Estimates, from a fitted model

Columns: ML-estimated volume per atom [Å³ per atom]; ML-estimated total thermal conductivity [W/(cm K)]; ML-estimated characteristic Debye temperature [K]; ML-estimated polycrystalline bulk modulus [GPa]; ML-estimated T_m [kelvin]
Er2Pd2SiO7 is 11.96, 0.0386, 410, 161, 1795
Se1.85S0.15Pd is 21.1, 0.074, 200, 42.5, 960
LiRu2HSe2O7 (P21/c) is 12.10, 0.0260, 330, 57, 915
Na8Hg3Pd3Au is 22.0, 0.56, 180, 38.2, 763
NbZnMo4O4 is 12.44, 0.081, 440, 219, 1806
Rb2Nd2Cl6 is 31.4, 0.172, 170, 24.2, 986
CaGa2Sb is 24.2, 0.112, 250, 47.5, 938
Pt3As2 is 16.50, 0.181, 220, 178, 1288
Sr1.92Mg0.08Si is 32.8, 0.0104, 250, 33.4, 1413
K4ZnAg6As2Se11 is 26.8, 0.00341, 170, 25.9, 849
Rb2Na2Sb2H6O3F10 is 13.68, 0.0067, 230, 20.4, 567
Sm3S2Br4 is 29.1, 0.0096, 180, 30.9, 1313
Li6TlPt3Cl15 is 22.2, 0.0071, 190, 23.1, 645
Cs2As3P4O21 is 14.36, 0.0266, 380, 44.4, 997
Li2Ni2(SO4)3 is 10.80, 0.0388, 520, 64, 1175
Ti6H3Se4N3Cl is 14.49, 0.0379, 330, 56, 1370